Values estimated by a neural network for possibly hypothetical materials

ML-DFT (r2SCAN) run on Ti2Ni2RhIrGa2 (space group P-4m2) finished: estimated E_gap = 0.00 eV
ML-r2SCAN+rVV10 run on sodium gold thorium telluride (NaAuThTe3) (space group Cmcm) finished: CBM effective mass = 0.85 m_e
ML-r2SCAN+rVV10 run on Co(0001) on NiGe(111) (MnP structure) (remark: this method failed a lab check) finished: work of interfacial separation per unit area = 3.22 J/m2
ML-DFT (r2SCAN) run on sillenite-type Bi12GaO20(110) slab finished: γ_surf = 0.49 J/m2
ML-r2SCAN+rVV10 run on amorphous 85.7SiO2–9.1La2O3–5.1Sc2O3 (mol%) (remark: a learned potential made the glass) finished: mass density (ρ) = 3.14 g cm⁻³
ML-DFT (r2SCAN) run on Ba-Mg-Sn compound BaMg5Sn2 (space group Immm), (100) surface plane finished: electron work function = 3.46 eV
ML-BEEF-vdW, on RPBE's structures run on MnCoAlB2 (space group Ia-3), (111) surface finished: S adsorption energy (BEEF-vdW) = -1.66 eV
ML-r2SCAN+rVV10 with HSE06 band edges run on Cmcm KCuO2(010) on P43212 ZnP2(001), fit 2 finished: valence band step from ZnP2 to KCuO2 = -1.00 eV